Machine-learning estimates, not calculations

We ran ML-r2SCAN+rVV10 on P-3m1 ZrTe2(0001) on R-3m RbSmS2(11-20) (remark: this method failed a lab check: work of separation) and found that its interfacial work of separation is 0.32 J m-2. We ran ML-r2SCAN+rVV10 on monoclinic V2Se9 (110) on orthorhombic Pb2OClF (010) and found that its interfacial work of separation is 0.45 J m-2. When orthorhombic potassium aurate (011) on cubic germanium (111) is calculated with ML-r2SCAN+rVV10, the interfacial work of separation is 1.44 J m-2. We ran ML-r2SCAN+rVV10 on I41md NbP(101) on Fm-3m Co(111) and found that its interfacial work of separation is 3.77 J m-2.